Learned estimates of DFT results (not simulated directly)

trigonal MgFe<sub>2</sub>Ga<sub>2</sub> (P-3m1, #164), (10-11) facet by ML-r²SCAN -> workfunction 3.8 eV